# Predictions of a model fitted to DFT (not first-principles results)

* zirconium(0001)/ilmenite-structured zinc metatitanate (0001) interface: ML-r2SCAN+rVV10 with HSE06 band edges Ec − EF at the interface 0.76 eV
* titanium nitride (001)/Ca-ended orthorhombic perovskite-structured calcium zirconate (010) interface: ML-r2SCAN+rVV10 with HSE06 band edges Ec − EF at the interface 0.92 eV
* gold(111)/A-type sesquioxide-structured lanthanum oxide (0001) interface: ML-r2SCAN+rVV10 with HSE06 band edges Ec − EF at the interface 3.20 eV
* Hf(0001) on CaO(001) (rock salt structure): ML-r2SCAN+rVV10 with HSE06 band edges Ec − EF at the interface 1.19 eV
* Ca(111) on MgO(110) (rock salt structure): ML-r2SCAN+rVV10 with HSE06 band edges Ec − EF at the interface 2.09 eV
* rhodium(111)/B-type pentoxide-structured tantalum pentoxide (100) interface: ML-r2SCAN+rVV10 with HSE06 band edges Ec − EF at the interface 1.21 eV
* sodium(110)/Mg-ended cubic perovskite-structured potassium magnesium fluoride (001) interface: ML-r2SCAN+rVV10 with HSE06 band edges Ec − EF at the interface 2.29 eV
* vanadium(110)/litharge-structured tin monoxide (001) interface: ML-r2SCAN+rVV10 with HSE06 band edges Ec − EF at the interface -0.15 eV
* Au(111) on Li2SiO3(100) (lithium metasilicate structure): ML-r2SCAN+rVV10 with HSE06 band edges Ec − EF at the interface 4.54 eV
* bismuth(0001)/monazite-structured lanthanum phosphate (010) interface: ML-r2SCAN+rVV10 with HSE06 band edges Ec − EF at the interface 3.68 eV
* rhodium(111)/indium oxide (110) (bixbyite type) interface: ML-r2SCAN+rVV10 with HSE06 band edges Ec − EF at the interface 0.09 eV
* titanium nitride (001)/wurtzite-structured gallium nitride (11−20) interface: ML-r2SCAN+rVV10 with HSE06 band edges Ec − EF at the interface 0.78 eV
* cobalt(0001)/silicon nitride (10−10) (β-silicon nitride type) interface: ML-r2SCAN+rVV10 with HSE06 band edges Ec − EF at the interface 3.60 eV
* CuAu(101)/silica(100) (rutile type) interface: ML-r2SCAN+rVV10 with HSE06 band edges Ec − EF at the interface 2.58 eV
* cobalt aluminide (110)/β-YF3-structured yttrium fluoride (111) interface: ML-r2SCAN+rVV10 with HSE06 band edges Ec − EF at the interface 3.85 eV
* zinc(0001)/carbon(111) (diamond type) interface: ML-r2SCAN+rVV10 with HSE06 band edges Ec − EF at the interface 3.74 eV